formula & functional & remark & energy of formation per atom [eV atom⁻¹] \\
\hline
amorphous 50Al$_{2}$O$_{3}$·29La$_{2}$O$_{3}$·21Ta$_{2}$O$_{5}$ & ML-r2SCAN & a learned potential made the glass & -3.31 \\
a-As$_{18}$Sb$_{9}$Se$_{73}$ & ML-r²SCAN+D3 & a learned potential made the glass & -0.01 \\
amorphous As23Ge41Si31Se5 & ML-r²SCAN+D3 & a learned potential made the glass & -0.14 \\
amorphous Sr40Ta25Al18Si17 oxide & ML-r2SCAN & a learned potential made the glass & -3.17 \\